Estimates, from a fitted model

# ML-estimated c-axis lattice constant [nm]; ML-estimated melting point [kelvin]; ML-estimated thermal conductivity k [W/(m K)]; ML-estimated formation enthalpy [eV atom⁻¹]; ML-estimated highest phonon frequency [cm⁻¹]
DyZnAgSb2 (P-3m1): 0.693 1246 1.47 -0.55 186
PrAl₂Sb₂ (I4/mmm, tetragonal): 1.402 1349 18.9 -0.62 330
LiGe3H3ClO3F3 (R3m): 1.082 472 1.07 -1.63 2043
Mg(Si₂Zn₃)₂ (P6̄m2, hexagonal): 0.765 949 15.3 -0.04 326
ErCd2Si2 (I4/mmm): 0.866 1248 20.9 -0.32 358
Sr3Sc2O5H2 (I4/mmm): 2.034 1807 3.15 -2.84 1226
ReAgSe4 (I41/a): 1.022 940 1.11 -0.22 284
SrRbSiFO3 (P-62m): 0.624 1629 1.40 -3.24 1007